At the ML-r2SCAN+rVV10 with HSE06 band edges level, Au(111) on Li3PO4(010) (lithiophosphate structure) shows an n-type Schottky barrier of 5.16 eV. According to ML-r2SCAN, amorphous Ni82P12B6 (remark: a learned potential made the glass) has an energy of formation ΔEf of -0.14 eV per atom. According to ML-r2SCAN+rVV10, amorphous Si₀.₉₇Mg₀.₀₃O₁.₅₁N₀.₃₁ (remark: a learned potential made the glass) has a tensile modulus of 94 GPa. According to ML-r2SCAN, Ni3Cu5 (space group R-3m) has a bulk modulus B0 of 185 GPa. At the ML-r2SCAN+rVV10 level, TiN(001) on HfC(110) (rock salt structure) (remark: this method failed a lab check) shows a W_sep of 2.92 J/m^2. According to ML-r2SCAN+rVV10, the ZrSi₂(010) (Cmcm)/K₂PtS₂(001) (Immm) interface (remark: this method failed a lab check) has a W_sep of 0.65 J/m^2. At the ML-r2SCAN+rVV10 level, the (102) surface plane of monoclinic Ca₆Cr₂Ge₂B₄W (space group C2/m, no. 12) shows an E_surf of 1.12 J/m^2. At the ML-r2SCAN level, BaSr2Be6Ge6O21 (space group C222) shows a formation energy from the elements of -2.50 eV per atom. At the ML-r2SCAN level, rhombohedral LaMg₂Au₄Al (space group R3̄m, no. 166) shows a modulus of elasticity in shear of 30.9 GPa. At the ML model of a dielectric-dependent hybrid+SOC level, YScO₃/Ca₀.₅Pb₀.₅SnO₃ (substrate: NaNbO₃(001)) (remark: this method failed a lab check) shows a conduction band lineup (Ca₀.₅Pb₀.₅SnO₃ measured from YScO₃) of -2.61 eV. At the ML-r2SCAN+rVV10 level, orthorhombic CaSnSe₃ (space group Imm2, no. 44) shows an electron effective mass of 0.249 mₑ. According to ML-PBEsol, YTi2Nb3 (space group C2/m) has a modulus of elasticity in shear of 29.7 GPa. According to ML-RPBE, the (101̄0) surface plane of trigonal Cs₂Pr₄AlSi₇ (space group P3̄, no. 147) has an energy of adsorption of CH₃ (GGA-RPBE) of 0.41 eV. At the ML-r2SCAN level, tetragonal V₂GaSbO₉ (space group P4₁2₁2, no. 92) shows a static εr of 9.1. According to ML-r2SCAN+rVV10, the (201̄) surface plane of monoclinic Cd₆Te₅ (space group C2/m, no. 12) has an ionization energy of 5.04 eV. According to ML-r2SCAN, orthorhombic Ac₂MgPd₈Au (space group Cmmm, no. 65) has a plasma frequency ωp of 3.54 eV.